These notes report only estimates from a machine-learned model of what the named methods would give, not calculations or measurements. Some random noise has been added.

For Ta(110)/rock salt-type BaO(110) with O at 0.41 monolayer coverage between film and substrate (remark: not checked against measurements), the separation energy per unit area (after relaxation, impurity kept on the side that minimizes the energy) at the ML-predicted r2SCAN level of theory is about 1.1 J/m².
Note that the ML-predicted r2SCAN+rVV10 work of adhesion (energy per area to part the interface into relaxed surfaces, leaving the impurity where the energy is lower) for an interface holding 1/3 ML of C between TiN(001) and ε-TaN-type TaN(11-20) (remark: this method has passed no lab check, and failed one on pairs that react) is 1.7 J/m2.
When the In(101)-on-LiNbO3(11-20) (lithium niobate structure) interface carrying 8.6e14 atoms/cm² of S (remark: not checked against measurements) is treated with ML-predicted r2SCAN, the relaxed work of separation (cost per unit area of detaching the film, with the impurity on the more favourable face) is about 0.52 J/m2.
Q: What is the ML-predicted r2SCAN relaxed separation work (lower of the values for leaving the impurity on the film or on the substrate) for an overlayer of Bi(0001) on niobium monoxide-type NbO(110) with Cl at an areal density of 13.5 nm^-2 at the buried interface (remark: not checked against measurements)? A: 0.8 J/m².
For Sc(0001) on VB(101) (CrB structure) with Mn impurities at 1.5e14 cm⁻² trapped beneath the film (remark: this method has passed no lab check, and failed one on pairs that react), the film-substrate work of separation (including relaxation, with the impurity remaining on the surface where it is more stable) at the ML-predicted r2SCAN+rVV10 level of theory is 3.99 J/m².
What does ML-predicted r2SCAN give for the relaxed separation work of an interface holding S at an areal density of 13.2 nm^-2 between Al(001) and HfC(110) (rock salt structure) (remark: not checked against measurements)? about 1.8 J/m².
What does ML-predicted r2SCAN give for the relaxed interfacial work of separation of C-ended WC(0001) (tungsten carbide structure) covered first with 0.43 ML of S and then with In(101) (remark: not checked against measurements)? 1.46 J/m².
For reference, the ML-predicted r2SCAN+rVV10 relaxed work of separation for an interface holding O at a dose of 3.6e14 cm^-2 between Pt(001) and WO3(010) (monoclinic tungsten trioxide structure) (remark: this method failed a lab check: a work of adhesion's change between two substrates) is 0.3 J/m².
With ML-predicted r2SCAN+rVV10, the relaxed interfacial work of separation for a film of Cu(111) on B-ended NbB2(0001) (aluminium diboride structure) with 5.3e14 C atoms per square centimetre at the interface (remark: this method has passed no lab check, and failed one on pairs that react) is 2.8 J/m².
Property: interfacial work of separation (both surfaces relaxed, impurity retained by the one that binds it more strongly); system: TiN(110) (rock salt structure) covered first with Cl at an areal density of 4.5 nm^-2 and then with Pd(111) (remark: this method has passed no lab check, and failed one on pairs that react); ML-predicted r2SCAN+rVV10 value: 0.6 J/m2.
Note on Pb(111) in contact with Ti-ended 211 MAX-type Ti2AlC(0001) across an interface containing an amount of Ti equivalent to 1.29 ML (remark: this method has passed no lab check, and failed one on pairs that react): work of separation (relaxed separated slabs minus the joined interface, per unit area, with the impurity on its preferred side) with ML-predicted r2SCAN+rVV10 is 2.4 J/m2.
For reference, the ML-predicted r2SCAN+rVV10 relaxed separation energy per unit area for the Au(001)/TaN-ended ε-Fe2N-type Ta2N(10-11) boundary decorated with an amount of S equivalent to 0.94 ML (remark: this method has passed no lab check, and failed one on pairs that react) is 0.85 J/m2.
The ML-predicted r2SCAN+rVV10 value of the relaxed film-substrate work of separation for a film of Cu(001) on B-ended aluminium diboride-type TiB2(0001) with Cr at a dose of 7.6e14 cm^-2 at the interface (remark: this method has passed no lab check, and failed one on pairs that react) is about 3.8 J/m2.
The ML-predicted r2SCAN+rVV10 value of the film-substrate work of separation (including relaxation, with the impurity remaining on the surface where it is more stable) for the interface between Pd(111) and orthorhombic perovskite-type SrSnO3(001) containing H at a dose of 1.1e15 cm^-2 (remark: this method failed a lab check: a work of adhesion's change between two substrates) is about 1.0 J/m2.
